Machine-learning estimates, not calculations

According to ML-r²SCAN+rVV10, the tetragonal TiAl$_{3}$(101)/monoclinic TaTe$_{2}$(20$\bar{1}$) interface has a work of separation of 1.3 J/m².
According to ML-r²SCAN+rVV10, the cubic Nb(110)/orthorhombic TiB(001) interface has a work of separation of 4.6 J/m².
At the ML-r²SCAN+rVV10 level, the tetragonal Mn$_{3}$Ga(001)/cubic LaRu$_{2}$(100) interface shows a work of separation of 3.6 J/m².
At the ML-r²SCAN+rVV10 level, Cmcm HfSi2(010) on Cmcm YGe(001) shows a work of separation of 2.3 J/m².
According to ML-r²SCAN+rVV10, the hexagonal Pt$_{2}$Si$_{3}$(0001)/cubic HfRu(110) interface has a work of separation of 4 J/m².
According to ML-r²SCAN+rVV10, the monoclinic TaSe$_{3}$(10$\bar{1}$)/cubic Th(111) interface has a work of separation of 2.1 J/m².
At the ML-r²SCAN+rVV10 level, Im-3m Na(110) on P63/mmc InGaO3(10-10) (remark: this method failed a lab check: work of separation) shows a work of separation of 1.5 J/m².
According to ML-r²SCAN+rVV10, the hexagonal ZrNi$_{3}$(0001)/rhombohedral LaAlO$_{3}$(10$\bar{1}$1) interface (remark: this method failed a lab check: work of separation) has a work of separation of 1.7 J/m².
According to ML-r²SCAN+rVV10, the monoclinic InNbO$_{4}$(110)/rhombohedral Ca$_{2}$AsI(10$\bar{1}$4) interface has a work of separation of 1.1 J/m².
At the ML-r²SCAN+rVV10 level, the rhombohedral Pt$_{3}$Te$_{4}$(0001)/hexagonal NbN(10$\bar{1}$2) interface shows a work of separation of 2.1 J/m².
According to ML-r²SCAN+rVV10, Ir(111) on LiCl(110) (rock salt structure) (remark: this method failed a lab check: a work of adhesion's change between two substrates) has a work of separation of 0.6 J/m².
At the ML-r²SCAN+rVV10 level, the orthorhombic CuTe(001)/cubic GaP(100) interface (remark: this method failed a lab check: work of separation) shows a work of separation of 0.3 J/m².